Machine-learning estimates, not calculations

With ML-HSE06, we obtain for the (Ca(Ga)–K(i)) defect complex in gallium mononitride (remark: shallow levels aren't counted) a trap level Et − Ev (0/+1) of 0.21 eV. Calculations on the (Be(Al)–Zn(Al)) defect complex in alpha-aluminum(III) oxide [R-3c] with ML-HSE06 yield a pairing energy for neutral defects (energy cost of separating the pair) of 0.56 eV.